Read every value below as a machine-learned estimate of what the stated method would give, not as a calculation or measurement. Some random noise has been added.

Q: What is the ML-predicted HSE06 neutral-pair binding energy for the 1NN complex of Cd substituting for Al with the Nb interstitial in Al2O3 (R-3c)? A: 6.5 eV.
With the ML-predicted HSE06 functional, the defect-pair binding energy for monolayer MoS2 with one Ba atom in place of a host Mo atom sitting right next to substitutional Fe on the Mo site (remark: all defects neutral) works out to about 1.6 eV.
The short answer is that the ML-predicted HSE06 binding energy (energy released when two neutral defects form a neutral pair) for a defect pair in Y2O3 with the Ga_Y substitutional defect next to the Co_i defect is 2.2 eV.
Estimated defect-pair binding energy for the nearest-neighbour configuration of P on the O sublattice and the H_O substitutional defect in LaAlO3 (R-3c) (remark: all defects neutral) (ML-predicted HSE06): 0.9 eV.
Going by ML-predicted HSE06, the neutral-pair binding energy (positive when the pair is more stable than its separate neutral parts) for the nearest-neighbour pair of a single Cu atom replacing Ti and the O monovacancy in tetragonal SrTiO3 should be 5.17 eV.
Within the ML-predicted HSE06 approximation, the neutral complex binding energy for a pair of adjacent defects in zinc-blende BAs comprising a single Si atom replacing B and Mn at an interstitial site takes the value about 0.16 eV.
Evaluating the pair binding strength (energy by which the neutral pair lies below its separate neutral constituents) for an extra Pt atom between lattice sites and C at a site normally held by O in adjacent positions in the monoclinic ZrO2 lattice with ML-predicted HSE06 gives 4.2 eV.
Based on ML-predicted HSE06, the neutral-state binding energy for the Br_N substitutional defect immediately neighbouring an extra H atom between lattice sites in wurtzite GaN is estimated at 0.4 eV.
Note on the nearest-neighbour pair of an extra Nb atom between lattice sites and N at a site normally held by O in LaAlO3 (R-3c): pair binding energy (neutral charge states, negative if unbound) with ML-predicted HSE06 is 4.1 eV.
The table lists the ML-predicted HSE06 neutral-state binding energy for the C-on-As substitution adjacent to substitutional Cd on the Ga site in GaAs (F-43m) as 0.7 eV.
The neutral-pair binding energy (positive when the pair is more stable than its separate neutral parts) that ML-predicted HSE06 assigns to Cu at an interstitial site taken up by the V_O defect in rutile GeO2 is 2.8 eV.
ML-predicted HSE06 | a complex of the Mn_In substitutional defect and a single H atom replacing As at nearest-neighbour separation in In0.5Ga0.5As, with In and Ga in alternate (001) planes (the real alloy is mostly random) | neutral-pair binding energy (positive when the pair is more stable than its separate neutral parts) | about -0.3 eV
The defect binding energy (pair and separate parts all uncharged, positive means bound) that ML-predicted HSE06 assigns to InGaAs2 (P-4m2) with one C atom in an interstitial position sitting right next to vanadium on the Ga sublattice is about 1.9 eV.
When an extra Mo atom between lattice sites adjacent to an empty W lattice site in WS2 (P63/mmc) is treated with ML-predicted HSE06, the association energy (energy released on pairing, with all species neutral) is about 6.5 eV.
